Machine-learning estimates, not calculations

Within estimated r2SCAN+rVV10, the Fddd TiSi2(001)/Fd-3m ScNi2(111) interface is found to have a work of separation of 5.02 J m⁻².
Within estimated r2SCAN+rVV10, the Pmn21 WTe2(001)/C2/m Nb6C5(11-1) interface is found to have a work of separation of 1.4 J m⁻².
the Pmn21 WTe2(001)/Pnma PdSi(111) interface was studied in estimated r2SCAN+rVV10, where its work of separation equals 0.99 J m⁻².
Within estimated r2SCAN+rVV10, I4/mcm Nb5Ge3(110) on P2/c InNbO4(010) (remark: this method failed a lab check: work of separation) is found to have a work of separation of 2.56 J m⁻².
Within estimated r2SCAN+rVV10, the Pmmn TaNi3(100)/I4/mcm Fe2B(101) interface is found to have a work of separation of 4.35 J m⁻².
Within estimated r2SCAN+rVV10, the P4/nmm AcOBr(001)/R-3c IrF3(10-11) interface is found to have a work of separation of 0.65 J m⁻².
Pnma Ir2Si(010) on Fm-3m Ir(100) was studied in estimated r2SCAN+rVV10, where its work of separation equals 5.09 J m⁻².
the Fm-3m Cu(110)/R-3m PdCoO2(0001) interface was studied in estimated r2SCAN+rVV10, where its work of separation equals 4.22 J m⁻².
the Pnma FeB(110)/C2/m HgCdO2(010) interface was studied in estimated r2SCAN+rVV10 (remark: this method failed a lab check: work of separation), where its work of separation equals 2.17 J m⁻².
Within estimated r2SCAN+rVV10, the Pm-3m NdZn(100)/Fm-3m TiN(100) interface is found to have a work of separation of 1.81 J m⁻².
Within estimated r2SCAN+rVV10, the Fm-3m Cu(110)/P-6m2 MoC(11-20) interface is found to have a work of separation of 3.31 J m⁻².
P-3m1 Ti2O(01-11) on F-43m LiAlGe(110) was studied in estimated r2SCAN+rVV10 (remark: this method failed a lab check: work of separation), where its work of separation equals 1.84 J m⁻².